# Surrogate-model predictions for materials that may not exist (not calculations)

Crystal & Symmetry & Case & Method & Remark & Result \\
\hline
Sc4C3 & #220 & - & ML-HSE06 with spin-orbit coupling where it matters, over all directions & - & electron effective mass m* 0.36 m0 \\
Cs2Li3Na2Ag8V5O20 & C2 & - & ML-r²SCAN+rVV10 & - & ΔHf -1.81 eV/atom \\
LaScO3/KTaO3, strained to NdScO3 (001) & - & - & an ML model of a dielectric-dependent hybrid+SOC & this method failed a lab check & conduction-band edge of the second layer above that of the first layer -2.53 eV \\
I in Al at 750 K & - & - & ML-DFT (r2SCAN) & - & grain boundary segregation free energy -1.77 eV \\
La21.7Al11.3Ge5.8O61.2 glass & - & - & ML-DFT (r2SCAN) & a learned potential made the glass & energy of formation (E_form) -3.29 eV/atom \\
Bi & #166 & isolated Pd impurity & ML-r²SCAN+rVV10 & - & solution energy relative to the elemental solute 0.66 eV \\
CsYGe18Se2S3 & #2 & - & ML-hybrid DFT (HSE06) & - & predicted band gap 0.69 eV \\
Si17.2Y10.2La9.1O63.4 glass & - & - & an ML model of a learned potential & - & density ρ 4.31 g/cm³ \\
(1 0 0)-oriented Tb4Y2Al3In3Au2 surface & #216 & - & ML-DFT (r2SCAN) & - & workfunction 3.69 eV \\
Zn0.625Cd0.375Se/Hg0.5625Zn0.4375S0.1875Se0.625Te0.1875, strained to InP (110) & - & - & ML-HSE06+SOC & this method failed a lab check & valence-band edge of the first layer above that of the second layer -0.50 eV \\
Li12La3As7 & P1 & W on As's site & ML-r²SCAN with HSE06 band edges & further charges may be stable & (+/0) defect level above the top of the valence band 0.39 eV \\
Sr3Os on amorphous SiO2 & - & - & ML-DFT (r2SCAN) & a learned potential made the glass & unrelaxed work of separation 2.55 J/m² \\